Predictions of a model fitted to DFT for materials that may not exist:

According to ML-r2SCAN, BaNMg3 (Cmcm) has an imaginary part of the dielectric constant due to interband transitions at 5 eV of 3.2.